Estimated by a model fitted to DFT

a monoclinic Nb6C5(11-1)/cubic Si(100) junction was studied in estimated r2SCAN+rVV10 (remark: this method failed a lab check: work of separation), where its work of separation equals 2.8 J/m².
Within estimated r2SCAN+rVV10, I-42d CuBSe2(101) on Pca21 HfO2(210) is found to have a work of separation of 1.28 J/m².
an orthorhombic W2C(010)/tetragonal CaMoO4(101) junction was studied in estimated r2SCAN+rVV10 (remark: this method failed a lab check: work of separation), where its work of separation equals 1.47 J/m².
a cubic Na(100)/cubic NdSe(100) junction was studied in estimated r2SCAN+rVV10, where its work of separation equals 0.57 J/m².